Output of a DFT surrogate (not calculations).

Compound  Symmetry  System  Theory  Remark  Transition level ε(-1/0) measured from the VBM [eV]
GaAlAs2  P-4m2  Ti on Ga's site  ML-r2SCAN with HSE06 band edges  further charges may be stable  1.52
cubic BiRhSe  P2₁3, No. 198  As-on-Se substitution  ML-r2SCAN with HSE06 band edges  further charges may be stable  0.00